Crystal; Theory; Remark; Result
Te-Se-Ga-Sb glass (13 at.% Se, 9 at.% Ga and 9 at.% Sb, balance Te); ML-DFT-HSE06; a learned potential made the glass; estimated gap without tail states 1.23 eV
SiTaON glass (19.7 at.% Si, 14.9 at.% Ta, 43.2 at.% O and 22.2 at.% N); ML-DFT-r2SCAN; a learned potential made the glass; estimated gap with tail states 2.42 eV
magnesium scandium oxide glass (Sc/(Mg+Sc) = 0.25); ML-DFT-r2SCAN; a learned potential made the glass; estimated gap with tail states 3.61 eV
Se-Ge-Sb glass (25 at.% Ge and 12 at.% Sb, balance Se); ML-r2SCAN+D3; a learned potential made the glass; estimated gap without tail states 1.68 eV
amorphous Si62Y22La16 oxynitride with 22% N; ML-DFT-r2SCAN; a learned potential made the glass; estimated gap with tail states 3.59 eV
amorphous Se75Nb25 oxide; ML-DFT-r2SCAN; a learned potential made the glass; estimated gap with tail states 2.84 eV
SiSrTaON glass (17.5 at.% Si, 13.1 at.% Sr, 9.1 at.% Ta, 39.2 at.% O and 21.1 at.% N); ML-DFT-HSE06; a learned potential made the glass; estimated gap with tail states 3.73 eV
amorphous Al43Si37Sr14Ti6 oxide; ML-DFT-r2SCAN; a learned potential made the glass; estimated gap with tail states 3.53 eV
amorphous Ge75Ta16Mg9 oxide; ML-DFT-r2SCAN; a learned potential made the glass; estimated gap with tail states 3.67 eV
TaSiAlON glass (13.7 at.% Ta, 12 at.% Si, 8.6 at.% Al, 54.5 at.% O and 11.2 at.% N); ML-DFT-r2SCAN; a learned potential made the glass; estimated gap with tail states 2.87 eV
SiScTaAlON glass (13.8 at.% Si, 10.2 at.% Sc, 9.5 at.% Ta, 2.9 at.% Al, 49 at.% O and 14.6 at.% N); ML-DFT-HSE06; a learned potential made the glass; estimated gap with tail states 3.96 eV
Se-Si-Sb-Te glass (24 at.% Si, 7 at.% Sb and 7 at.% Te, balance Se); ML-r2SCAN+D3; a learned potential made the glass; estimated gap without tail states 1.97 eV
Ge-Si-Se-Sb glass (30 at.% Si, 26 at.% Se and 5 at.% Sb, balance Ge); ML-r2SCAN+D3; a learned potential made the glass; estimated gap without tail states 1.38 eV
S-Se-Si glass (27 at.% Se and 13 at.% Si, balance S); ML-r2SCAN+D3; a learned potential made the glass; estimated gap without tail states 2.22 eV
amorphous Ti95La5 oxynitride with 20% N; ML-DFT-HSE06; a learned potential made the glass; estimated gap with tail states 3.00 eV
Ga-Te-Sb glass (27 at.% Te and 12 at.% Sb, balance Ga); ML-r2SCAN+D3; a learned potential made the glass; estimated gap without tail states 1.32 eV